Rough figures, taken from calculations and perturbed at random

m-hafnium oxide, S_O-Lu_Hf complex; approximate DFT-HSE06 (remark: Lu_Hf–S_O(+7) may not be converged; the host may rearrange around Lu_Hf–S_O(+5); Lu_Hf–S_O(+5) may not be converged; a level of Lu_Hf–S_O may be missing); transition level above valence band (+7/+5) -0.08 eV